Rough figures, taken from calculations and perturbed at random.

The value we adopt for the approximate r²SCAN+rVV10 with HSE06 band edges Schottky barrier to the conduction band of Pm-3m YMg(100) on Ibam Na3AgO2(001) (remark: this method failed a lab check: a barrier's change between two metals on one substrate) is about 0.0 eV.
Our approximate r²SCAN with HSE06 band edges estimate of the Schottky barrier to the conduction band for Ag/β-Ga2O3(-201) (remark: this method failed its lab check) is 0.96 eV.
According to approximate r²SCAN with HSE06 band edges, the Schottky barrier to the conduction band for HfNi2Ga/CdSe(000-1) (remark: this method failed its lab check) equals -0.1 eV.
The approximate r²SCAN+rVV10 with HSE06 band edges data give the Schottky barrier to the conduction band for Mo2B(211) [I4/mcm]/LiAlSi(110) [F-43m] (remark: this method failed a lab check: a barrier's change between two metals on one substrate) as about 0.82 eV.
For Cd(0001) on Si3N4(10−10) (β-silicon nitride structure), approximate r²SCAN+rVV10 with HSE06 band edges gives the Schottky barrier to the conduction band as 3.79 eV.
Note on ZrNi3/BAs(001) (remark: this method failed its lab check): Schottky barrier to the conduction band with approximate r²SCAN with HSE06 band edges is 1.37 eV.
Note on Re/ZnSe(110) (remark: this method failed a lab check: a barrier's change between two contacts on one III–V crystal; this method failed a lab check: a barrier's change between two nitrides or other such compounds on Si or Ge): Schottky barrier to the conduction band with approximate r²SCAN with HSE06 band edges is 0.54 eV.
At the approximate r²SCAN with HSE06 band edges level, the Schottky barrier to the conduction band for ScAs/ZnO(0001) (remark: this method failed its lab check) is -1.53 eV.
The approximate r²SCAN+rVV10 with HSE06 band edges data give the Schottky barrier to the conduction band for Ru(0001) [P63/mmc]/GeO2(100) [P42/mnm] (remark: this method failed a lab check: a barrier's change between two metals on one substrate) as 0.09 eV.
Estimated Schottky barrier to the conduction band for Ni2Si on Si(111), with segregated Zn (remark: this method failed its lab check) (approximate r²SCAN with HSE06 band edges): 0.50 eV.
The approximate r²SCAN+rVV10 with HSE06 band edges data give the Schottky barrier to the conduction band for W(110) on ZnWO4(010) (wolframite structure) as 0.01 eV.
Based on approximate r²SCAN+rVV10 with HSE06 band edges, the Schottky barrier to the conduction band for CoSn2(110) [I4/mcm]/BaSi2O5(100) [Pnma] (remark: this method failed a lab check: a barrier's change between two metals on one substrate) is estimated at about 2.64 eV.
Approximate r²SCAN+rVV10 with HSE06 band edges puts the Schottky barrier to the conduction band for NbRh3(111) [Pm-3m]/Te4O9(0001) [R-3] (remark: this method failed a lab check: a barrier's change between two metals on one substrate) at 1.0 eV.
